Learned estimates of DFT results for materials that may not exist (not first-principles results)

ML-r²SCAN+D3 run on melt-quenched amorphous Ga₁₁Ge₂₂S₄₄Se₂₃ (remark: a learned potential made the glass) finished: estimated gap without tail states = 1.94 eV
ML-HSE06 run on melt-quenched amorphous As₁₈Sb₅₁Se₅Te₂₆ (remark: a learned potential made the glass) finished: estimated gap without tail states = 1.21 eV
ML-HSE06 run on melt-quenched amorphous Ge₄₆Se₂₇Te₂₇ (remark: a learned potential made the glass) finished: estimated gap without tail states = 1.48 eV
ML-HSE06 run on melt-quenched amorphous Si₀.₈₇Ta₀.₀₈Ti₀.₀₅O₂.₀₄ (remark: a learned potential made the glass) finished: estimated gap with tail states = 5.51 eV
ML-r2SCAN run on melt-quenched amorphous Ti₀.₅₂Si₀.₄₈OxNy (N/(N+O) = 0.29) (remark: a learned potential made the glass) finished: estimated gap with tail states = 1.97 eV
ML-HSE06 run on melt-quenched amorphous Sc₀.₄₁Y₀.₃₁Si₀.₂₈OxNy (N/(N+O) = 0.4) (remark: a learned potential made the glass) finished: estimated gap with tail states = 3.85 eV
ML-HSE06 run on melt-quenched amorphous Si₀.₈₃Ta₀.₁₃Y₀.₀₄O₂.₀₄₅ (remark: a learned potential made the glass) finished: estimated gap with tail states = 5.51 eV
ML-r2SCAN run on melt-quenched amorphous Al₂O₃-SrO-SiO₂ (32.4 mol% SrO and 32.4 mol% SiO₂, balance Al₂O₃) (remark: a learned potential made the glass) finished: estimated gap with tail states = 4.19 eV
ML-r²SCAN+D3 run on amorphous Ge32Ga16Si52 (remark: a learned potential made the glass) finished: estimated gap without tail states = 1.67 eV
ML-r2SCAN run on melt-quenched amorphous SiO₂-Sc₂O₃-Ta₂O₅ (28.1 mol% Sc₂O₃ and 15.8 mol% Ta₂O₅, balance SiO₂) (remark: a learned potential made the glass) finished: estimated gap with tail states = 4.03 eV
ML-r2SCAN run on melt-quenched amorphous Ga₂O₃-Sc₂O₃-Al₂O₃-Ta₂O₅ (27 mol% Sc₂O₃, 22 mol% Al₂O₃ and 13 mol% Ta₂O₅, balance Ga₂O₃) (remark: a learned potential made the glass) finished: estimated gap with tail states = 3.87 eV
ML-HSE06 run on melt-quenched amorphous As₂₀Ge₄₂S₈Se₃₀ (remark: a learned potential made the glass) finished: estimated gap without tail states = 1.71 eV
ML-r2SCAN run on melt-quenched amorphous SiO₂-TiO₂-Y₂O₃ (33.7 mol% TiO₂ and 5.3 mol% Y₂O₃, balance SiO₂) (remark: a learned potential made the glass) finished: estimated gap with tail states = 3.31 eV
ML-HSE06 run on melt-quenched amorphous As₂₅Sb₄₉Si₂₆ (remark: a learned potential made the glass) finished: estimated gap without tail states = 1.41 eV
ML-HSE06 run on melt-quenched amorphous Ge₃₀Sb₂₄Se₁₇Si₁₂Te₁₇ (remark: a learned potential made the glass) finished: estimated gap without tail states = 1.40 eV
ML-HSE06 run on amorphous Si24Sb14Ge6Se56 (remark: a learned potential made the glass) finished: estimated gap without tail states = 2.25 eV